ML-r²SCAN on a learned potential's paths predicts that V_As migration in zirconium monoarsenide (No. 187) (path: the easiest) has a migration energy barrier of 2.12 eV. ML-HSE06 on a learned potential's paths predicts that Li migration by the vacancy mechanism in LiTaO3 (R3c) (charge: 2, path: the easiest) has a migration energy barrier of 1.36 eV. ML-r²SCAN on a learned potential's paths gives Si migration by the vacancy mechanism in HoMnSi2 (Cmcm) (path: the easiest) a migration energy barrier of 0.75 eV. ML-HSE06 on a learned potential's paths gives V_Na migration in NaCuAl2Te4 (No. 12) (ion charge: 1, path: the easiest) a migration energy barrier of 0.47 eV. ML-r²SCAN on a learned potential's paths gives V_Sr migration in strontium gallium tantalate (No. 225) (ion charge: 2, path: the easiest) a migration energy barrier of 3.87 eV. ML-HSE06 on a learned potential's paths gives interstitial Cs diffusion in ordered Cs0.5K0.5Ca3SiAs (No. 160) (ion charge: 2, path: the easiest) a migration energy barrier of 0.31 eV. ML-r²SCAN on a learned potential's paths predicts that Cu migration by the interstitial mechanism in Li2Ta2CuBiO4 (Pna21) (charge: 1, path: the easiest) has a migration energy barrier of 0.29 eV. ML-r²SCAN on a learned potential's paths gives Ag migration by the interstitial mechanism in Ag2GeTe3 (Imm2) (path: the easiest) a migration energy barrier of 0.13 eV.